Calculated results with some random noise added

When the Ti_Hf-Y_Hf pair in HfO2 (Pca21) is calculated with approximate HSE06, the ε(0/-1) referenced to the valence band edge is 0.55 eV.
We ran approximate HSE06 on a single Cu interstitial as a nearest neighbour of the Zn_Si substitutional defect in diamond cubic Si (Fd-3m) and found that its (0/-1) level measured from the valence band maximum is 0.47 eV.
When Mg on the Si site beside B in place of one C atom in 4H-SiC is calculated with approximate HSE06 (remark: B_C–Mg_Si can rearrange into a lower defect), the transition level above valence band (-2/-3) is 2.89 eV.
When C on O's site next to Zr on In's site in bixbyite In2O3 is calculated with approximate HSE06 (remark: the host may rearrange around C_O–Zr_In(+5); C_O–Zr_In(+5) may not be converged; C_O–Zr_In(+2) has rearranged away from the named sites), the transition level for +5/+2 relative to the VBM is 2.13 eV.
We ran approximate HSE06 on Si on the Hf sublattice adjacent to one Ga atom in place of a host Hf atom in HfZrO4 (Pc) (an ordered alloy) and found that its E(0/-1) − E_VBM is 1.15 eV.
When a nearest-neighbor pair of a C_N substitution and boron at a gallium site in wurtzite GaN is calculated with approximate HSE06 (remark: B_Ga–C_N(+3) has rearranged away from the named sites), the transition level above valence band (+3/0) is 0.67 eV.
When Ca in place of one Al atom paired with a vacancy on the Al site in 2H-AlN is calculated with approximate HSE06 (remark: Ca_Al–v_Al(+2) can rearrange into a lower defect; the host may rearrange around Ca_Al–v_Al(+2); Ca_Al–v_Al(+1) can rearrange into a lower defect; the host may rearrange around Ca_Al–v_Al(+1); Ca_Al–v_Al can rearrange into a lower defect), the energy of the +2/+1 transition above the valence band top is 0.92 eV.
When the 1NN complex of the Ti_Al substitutional defect with the C_O substitutional defect in alpha-Al2O3 (R-3c) is calculated with approximate HSE06 (remark: C_O–Ti_Al(-3) has rearranged away from the named sites), the transition level above valence band (-2/-3) is 7.62 eV.
We ran approximate HSE06 on Ge on Zr's site next to Ti on Zr's site in monoclinic ZrO2 and found that its -2/-3 charge-state transition energy above the VBM is 4.03 eV.
When As on Si's site next to B on Si's site in α-quartz SiO2 is calculated with approximate HSE06 (remark: the host may rearrange around As_Si–B_Si(-2)), the (0/-2) level measured from the valence band maximum is 5.4 eV.
When the N_O-S_O pair in wurtzite ZnO is calculated with approximate HSE06 (remark: N_O–S_O can rearrange into a lower defect), the thermodynamic charge transition level (+1/0) from the valence band is 0.27 eV.
We ran approximate HSE06 on a nearest-neighbor pair of a missing O atom and N at an O site in hafnon (HfSiO4) and found that its position of the +2/+1 level above the VBM is 1.85 eV.